Surrogate-model predictions

Compound; Space group; System; Functional; Result
HfZrO4; Pc; C on O's site next to Ti on Zr's site, an ordered alloy; ML-estimated HSE; E_bind (C_O^{••••••} + Ti_Zr^{×} ⇌ (C_O-Ti_Zr)^{••••••}, energy released on pairing) 1.06 eV
ferroelectric orthorhombic hafnium oxide; -; lithium-titanium pair (Li_i–Ti_Hf); surrogate HSE; E_bind (neutral defects, energy released on pairing) 2.53 eV